Surrogate-model predictions

surrogate r2SCAN+rVV10 gives the monoclinic BiVO₄(010)/rhombohedral ZnPdF₆(011̄2) interface a work of interfacial separation of 0.97 J/m².
surrogate r2SCAN+rVV10 gives Pm-3m HoRh(100) on Pnma PtSi(101) a work of interfacial separation of 3.9 J/m².
surrogate r2SCAN+rVV10 gives the orthorhombic SrH₂(001)/orthorhombic Sr₂In₂O₅(100) interface a work of interfacial separation of 2.1 J/m².
surrogate r2SCAN+rVV10 predicts that the cubic FeRh(110)/orthorhombic CaTi₂O₄(010) interface has a work of interfacial separation of 2.48 J/m².
surrogate r2SCAN+rVV10 gives the tetragonal Hf₂Ge(211)/orthorhombic Ni₂Ge(001) interface a work of interfacial separation of 3.84 J/m².
surrogate r2SCAN+rVV10 predicts that the body-centered tetragonal In(001)/trigonal ZrTe₂(0001) interface has a work of interfacial separation of 0.53 J/m².
surrogate r2SCAN+rVV10 gives the cubic TiN(100)/cubic SrTl(110) interface a work of interfacial separation of 1.05 J/m².
surrogate r2SCAN+rVV10 gives Pbcn Mo2C(010) on R3m InGaZnO4(11-20) (remark: this method failed a lab check: work of separation) a work of interfacial separation of 2.55 J/m².
surrogate r2SCAN+rVV10 predicts that the La(001)/Al-terminated 211 MAX-structured Ti₂AlN(0001) interface (remark: this method has passed no lab check, and failed one on pairs that react) has a work of separation (WoS) of 2.11 J/m².
surrogate r2SCAN+rVV10 gives the Bi(0001)/fluorite-structured CdF₂(110) interface (remark: this method failed a lab check: a work of adhesion's change between two substrates) a work of separation (WoS) of 0.48 J/m².
surrogate r2SCAN+rVV10 gives the rhombohedral PdCoO₂(011̄2)/rhombohedral CaPdF₆(101̄1) interface (remark: this method failed a lab check: work of separation) a work of interfacial separation of 1.36 J/m².
surrogate r2SCAN+rVV10 predicts that P-6m2 NbN(10-11) on R-3 CaPdF6(11-20) (remark: this method failed a lab check: work of separation) has a work of interfacial separation of 4.64 J/m².